Values estimated by a neural network for known or invented materials:

## Sr2Ca2Pt4P (P63mc)
ML-r2SCAN meta-GGA results
energy of the lowest plasmon mode: 10.9 eV

## BaTa2O6 (P21/c)
ML-r2SCAN meta-GGA results
Poisson's coefficient ν: 0.275